Machine-learning estimates, not calculations

When Fm-3m Co2MnGe(110) on Pm-3m NdCd(110) is calculated with ML-r2SCAN+rVV10, the work of separation is 3 J/m². We ran ML-r2SCAN+rVV10 on P21/m TaS3(10-2) on P3121 Se(10-10) (remark: this method failed a lab check: work of separation) and found that its work of separation is 0.16 J/m². We ran ML-r2SCAN+rVV10 on Ca(111) covered by DyH$_{2}$(110) and found that its work of separation is 1.04 J/m². When ZnCN$_{2}$(110) covered by Pb(110) is calculated with ML-r2SCAN+rVV10 (remark: this method failed a lab check: work of separation), the work of separation is 0.43 J/m². We ran ML-r2SCAN+rVV10 on YSi(010) covered by TiSi$_{2}$(001) [Cmcm] and found that its work of separation is 1.94 J/m². We ran ML-r2SCAN+rVV10 on Ca$_{3}$WO$_{6}$(10-1) covered by ZrRu(110) (remark: this method failed a lab check: work of separation) and found that its work of separation is 2.48 J/m². We ran ML-r2SCAN+rVV10 on HfB$_{2}$(0001) covered by Lu(10-10) and found that its work of separation is 5.55 J/m². When MoGe$_{2}$(001) covered by Zr$_{5}$Te$_{6}$(10-10) is calculated with ML-r2SCAN+rVV10, the work of separation is 2.16 J/m². We ran ML-r2SCAN+rVV10 on Ag(100) covered by Sc$_{2}$C(01-11) and found that its work of separation is 1.86 J/m². We ran ML-r2SCAN+rVV10 on R-3m TlBiS2(01-12) on I-42d ZnGeAs2(100) and found that its work of separation is 0.71 J/m². When W$_{5}$Si$_{3}$(110) covered by ZrRh$_{3}$(110) is calculated with ML-r2SCAN+rVV10, the work of separation is 4.88 J/m². We ran ML-r2SCAN+rVV10 on LiO(0001) covered by IrGe$_{4}$(0001) (remark: this method failed a lab check: work of separation) and found that its work of separation is 2.03 J/m².